# Estimates from a network trained on simulations for possibly hypothetical materials (not calculations)

tetragonal HfCo4Si2 in P4_2/mnm; ML-r²SCAN; Drude plasma frequency: 3.2 eV
Ti3PdAl3Ge2 in P-62m; ML-r²SCAN; Drude plasma frequency: 2.1 eV
rhombohedral TiRh3 in R-3m; ML-r²SCAN; Drude plasma frequency: 5.2 eV
rhombohedral Y2RhAl3 in R-3m; ML-r²SCAN; Drude plasma frequency: 4.2 eV
orthorhombic Ca3Si4Pb8 in Amm2; ML-r²SCAN; Drude plasma frequency: 3.8 eV
CoCuFe5 in P4/mmm; ML-r²SCAN; Drude plasma frequency: 6.2 eV
hexagonal BaMn3Ge2 in P6_3/m; ML-r²SCAN; Drude plasma frequency: 1.6 eV
orthorhombic Sc2PtCu2 in Immm; ML-r²SCAN; Drude plasma frequency: 4.2 eV